Learned estimates of DFT results for real and hypothetical materials (not first-principles results)

With an ML model of a dielectric-dependent hybrid with spin–orbit coupling, we obtain for β-Al1.5Ga0.5O3/β-Al1.5In0.5O3 on β-Ga2O3(001) (remark: this method failed a lab check) a valence-band offset (β-Al1.5Ga0.5O3 minus β-Al1.5In0.5O3) of -0.04 eV.

With an ML model of a dielectric-dependent hybrid with spin–orbit coupling, we obtain for the KNbO3–SrZr0.75Hf0.25O3 heterointerface, coherently strained to (001)-oriented KTaO3 (remark: this method failed a lab check) a valence-band offset (KNbO3 minus SrZr0.75Hf0.25O3) of 0.45 eV.

Calculations on K0.5Na0.5NbO3/Ca0.5Pb0.5Hf0.5Ti0.5O3 on LaInO3(001) with an ML model of a dielectric-dependent hybrid with spin–orbit coupling (remark: this method failed a lab check) yield a valence-band offset (K0.5Na0.5NbO3 minus Ca0.5Pb0.5Hf0.5Ti0.5O3) of -0.72 eV.

Calculations on the SrGeO3–Ba0.5Pb0.5Hf0.25Sn0.75O3 heterointerface, coherently strained to (001)-oriented PbSn0.75Ti0.25O3 with an ML model of a dielectric-dependent hybrid with spin–orbit coupling (remark: this method failed a lab check) yield a valence-band offset (SrGeO3 minus Ba0.5Pb0.5Hf0.25Sn0.75O3) of 0.01 eV.